Estimates, from a fitted model

compound | ML-estimated formation enthalpy [eV/atom]
Na6Sb4S9 is -0.83
Sn0.07Ge0.93 is -0.01
Ti7Fe is -0.05
O3P is -2.06
AlNaS2 is -1.47
Pb4Dy2Br12Se is -1.39
TaLi7N4 is -0.89